Task: estimate the ML-DFT (r2SCAN) result for Y3Cu2Ga4 [C2/m].
Answer: plasmonic FOM (−Re ε/Im ε) at 633 nm 0.31

Q: What does ML-DFT (r2SCAN) give for Ca4Rh2ZrO9 [P321, trigonal]?
A: The electron effective mass in the ab plane is 14.0 m_0.

Q: What does ML-DFT (r2SCAN) give for Ag2HfSiO5 [Cmcm, orthorhombic]?
A: The crystal density is 7.21 g/cm³.

Q: What does ML-r2SCAN+rVV10 with HSE06 band edges give for phosphorus at the silicon position in Ca2SnSiAs4 [I-4, tetragonal] (growth conditions giving the lowest defect formation energy) (remark: further charges may be stable)?
A: The defect formation energy of the +1 charge state for E_F at the valence band edge is 0.37 eV.

Q: What does ML-r2SCAN and HSE06 give for Mg9Cu2W2I2O24 [P1, triclinic]?
A: The maximum effective transverse piezoelectric coefficient e_31,f is 0.85 C m⁻².

Q: What does ML-DFT (r2SCAN) give for the (100) surface plane of Li4MoO5 [C2/c, monoclinic]?
A: The estimated electronic band gap of the surface is 3.00 eV.

Task: estimate the ML-DFT (r2SCAN) result for chalcopyrite MgSnSb2 (at a temperature of 300 K).
Answer: median mean free path of heat carriers 236 nm

Q: What does ML-r2SCAN+rVV10 give for Sc3N2 [R-3m]?
A: The vibrational free energy at 298 K is 41 meV/atom.